Estimated by a model fitted to DFT

Ca at an Al site paired with Sn at an Al site in 2H-AlN was studied in surrogate HSE06, where its binding energy (positive if they attract) (Ca_Al(-1) + Sn_Al(-1) → Ca_Al–Sn_Al(-2)) equals -0.23 eV.
Within surrogate HSE06, an extra Mn atom between lattice sites next to Cu at an interstitial site in monoclinic ZrO2 is found to have a binding energy (attraction positive) for Cu_i(+1) + Mn_i(+2) → Cu_i–Mn_i(+3) of 0.02 eV.
The complex formed by vanadium in an interstitial position and phosphorus replacing silicon in 4H-SiC was studied in surrogate HSE, where its E_bind ((P(Si)-vanadiumᵢ)⁺¹ formed from P(Si)⁺¹ + vanadiumᵢ⁰, positive = bound) equals 0.45 eV.
Within ML-predicted HSE06, Ag on Si's site next to Fe on Si's site in α-quartz SiO2 (space group P3221) (remark: shallow levels aren't counted) is found to have a transition level below conduction band (0/-1) of 5.98 eV.
Within ML-estimated HSE06, the Li_Hf-Y_Hf complex in m-HfO2 (remark: shallow levels aren't counted) is found to have a -2/-4 level, VBM-referenced of 2.13 eV.
Within surrogate HSE06, P on the Si site paired with a Na atom at an interstitial site in diamond cubic Si (space group Fd-3m) is found to have a binding energy (positive if they attract) (Fermi level at the conduction band's bottom) of 0.07 eV.